Machine-learning estimates, not calculations

Compound  Theory  Remark  Work of separation [J/m²]
film of Fe3Al2Si4 (001) on Nb3B4 (001)  ML-estimated r2SCAN+rVV10  -  4.59
film of W2C (101) on LaPd3 (111)  ML-estimated r2SCAN+rVV10  -  3.07
film of NdScO3 (001) on tetragonal BaTiO3 (110)  ML-estimated r2SCAN+rVV10  -  2.92
film of PdGa (110) on InAs (110)  ML-estimated r2SCAN+rVV10  this method failed a lab check: work of separation  1.52
film of TiC (100) on TaN (10-10) [P-62m]  ML-estimated r2SCAN+rVV10  -  2.79
film of Ta2C (01-11) on Zr3Ge (100)  ML-estimated r2SCAN+rVV10  -  3.53
P63/mmc NiSb(10-10) on P63/mmc Ta2AlC(0001)  ML-estimated r2SCAN+rVV10  -  3.14
P-3m1 CaCd2P2(10-11) on R-3m RbHoSe2(10-11)  ML-estimated r2SCAN+rVV10  -  0.58
Pnma Cr3C2(001) on Cmcm KCuO2(010)  ML-estimated r2SCAN+rVV10  this method failed a lab check: work of separation  0.6
film of TiAlN2 (001) [rock salt (100)] on V5Si3 (100)  ML-estimated r2SCAN+rVV10  -  3.37
P21/m TaS3(10-2) on Pnma SrIn2O4(001)  ML-estimated r2SCAN+rVV10  this method failed a lab check: work of separation  0.8
P4/mmm CuAu(110) on P4mm BaTiO3(110)  ML-estimated r2SCAN+rVV10  this method failed a lab check: work of separation  1
film of Bi (0001) on Ge (111)  ML-estimated r2SCAN+rVV10  this method failed a lab check: work of separation  0.86
Pnma Sr2Si(100) on Fmmm Cs2P3(001)  ML-estimated r2SCAN+rVV10  -  0.43
film of monoclinic HfO2 (10-1) on CaCd2As2 (10-11)  ML-estimated r2SCAN+rVV10  -  0.94
V(110) on ThO2(110) (fluorite structure)  ML-estimated r2SCAN+rVV10  this method failed a lab check: a work of adhesion's change between two substrates  1.69
film of YGe (010) on ZrGe2 (021)  ML-estimated r2SCAN+rVV10  -  2.04
film of Cu (110) on WN (0001)  ML-estimated r2SCAN+rVV10  -  4.46
film of TaAs2 (20-1) on BAsO4 (100)  ML-estimated r2SCAN+rVV10  this method failed a lab check: work of separation  0.36
Hf(0001) on B-ended TaB2(0001) (aluminium diboride structure)  ML-estimated r2SCAN+rVV10  this method has passed no lab check, and failed one on pairs that react  6.7
film of triclinic HfZrO4 (001) [baddeleyite (001)] on CdP2 (100)  ML-estimated r2SCAN+rVV10  -  0.92
film of Sr2Ta2O7 (010) on Ca3SiO (001)  ML-estimated r2SCAN+rVV10  -  1.28
Cd (0001) in contact with Si2N2O (110)  ML-estimated r2SCAN+rVV10  this method failed its lab check  0.91
film of CuInO2 (01-12) on Pb3O4 (110)  ML-estimated r2SCAN+rVV10  -  1.2